Approximate values from a learned model for materials that may not exist (not calculations).

Task: estimate the ML-r2SCAN+rVV10 with HSE06 band edges result for the CaCN2 (11-20)/CuGaSe2 (110) interface.
Answer: VBO (CaCN2 relative to CuGaSe2) -1.78 eV

Q: What does ML-r2SCAN give for crystalline Ti3YN4 on a-HfSiO4, with 4.5 O/nm² at the interface (remark: a learned potential made the glass)?
A: The unrelaxed work of separation is 3.05 J m⁻².

Q: What does ML-r2SCAN give for a neutral V_O center in Rb2Mo2O7 in R3 (O-rich)?
A: The formation energy E_f is 4.12 eV.

Task: estimate the ML-r2SCAN result for NpW2 in Fd-3m.
Answer: plasma frequency 3.88 eV